Surrogate-model predictions

Formula & Case & Functional & Migration barrier [eV] \\
\hline
fcc Pt & vacancy-assisted diffusion of substitutional nitrogen on platinum sites & estimated DFT (r2SCAN) & 0.77 \\
rhombohedral LaAlO$_3$ & diffusion of interstitial gallium, q=+1 & ML-estimated hybrid DFT (HSE06) & 1.15 \\